At the ML-HSE06 level, a tin atom occupying a bismuth lattice site (Sn_Bi) in half-Heusler HoPdBi (remark: further charges may be stable; 4f levels left out) shows a (0/-1) acceptor level above the valence band of 0.01 eV.
According to ML-HSE06, an antimony atom occupying a selenium lattice site (Sb_Se) in Cd1 Se1 [F-43m, no. 216] (remark: further charges may be stable) has a (0/-1) acceptor level above the valence band of 0.91 eV.
According to ML-HSE06, S on P's site in Ag2P3 [C2/m] (remark: further charges may be stable) has a (0/-1) acceptor level above the valence band of 0.98 eV.
According to ML-r2SCAN+rVV10 with HSE06 band edges, N on Te's site in ZnTe [F-43m] (remark: further charges may be stable) has a (0/-1) acceptor level above the valence band of 0.07 eV.
According to ML-r2SCAN+rVV10 with HSE06 band edges, a boron atom occupying a germanium lattice site (B_Ge) in Ga2 Ge1 Te1 [I-42d, no. 122] (remark: further charges may be stable) has a (0/-1) acceptor level above the valence band of 0.00 eV.
At the ML-HSE06 level, N on O's site in SbPO4 [P21/m] (remark: further charges may be stable) shows a (0/-1) acceptor level above the valence band of 1.40 eV.
According to ML-HSE06, an aluminum atom occupying a silicon lattice site (Al_Si) in delta-SrSiO3 (remark: further charges may be stable) has a (0/-1) acceptor level above the valence band of 1.05 eV.
At the ML-DD-RSH-CAM level, a lithium atom occupying a strontium lattice site (Li_Sr) in N4 Si1 Sn1 Sr2 [Pmn21, no. 31] (remark: further charges may be stable) shows a (0/-1) acceptor level above the valence band of 0.97 eV.
According to ML-r2SCAN with HSE06 band edges, a zinc antisite on the gallium site (Zn_Ga) in Ga1 In1 O6 Zn3 [Cm, no. 8] (remark: further charges may be stable) has a (0/-1) acceptor level above the valence band of 0.99 eV.
According to ML-r2SCAN+rVV10 with HSE06 band edges, interstitial S in KAu3GeS4 [Cmce] (remark: further charges may be stable) has a (0/-1) acceptor level above the valence band of 1.63 eV.
According to ML-HSE06, a cobalt atom occupying a rhodium lattice site (Co_Rh) in Hg1 Rh2 Se4 [Fd-3m, no. 227] (remark: further charges may be stable) has a (0/-1) acceptor level above the valence band of 0.39 eV.
According to ML-HSE06, a carbon antisite on the nitrogen site (C_N) in C10H7BrN2 [P21/c, no. 14] (remark: further charges may be stable) has a (0/-1) acceptor level above the valence band of 2.26 eV.
According to ML-r2SCAN with HSE06 band edges, a cobalt atom occupying a zinc lattice site (Co_Zn) in Ga1 N4 P1 Zn2 [I-4, no. 82] (remark: further charges may be stable) has a (0/-1) acceptor level above the valence band of 3.63 eV.
At the ML-HSE06 level, a nitrogen atom occupying an oxygen lattice site (N_O) in C10H16O10Zn [P-1, no. 2] (remark: further charges may be stable) shows a (0/-1) acceptor level above the valence band of 2.39 eV.
At the ML-r2SCAN+rVV10 with HSE06 band edges level, a chlorine atom occupying a selenium lattice site (Cl_Se) in As2 S2 Se1 [P21/c, no. 14] (remark: further charges may be stable) shows a (0/-1) acceptor level above the valence band of 1.49 eV.
According to ML-r2SCAN with HSE06 band edges, a niobium atom occupying a tungsten lattice site (Nb_W) in Be1 O4 W1 [P2/c, no. 13] (remark: further charges may be stable) has a (0/-1) acceptor level above the valence band of 1.00 eV.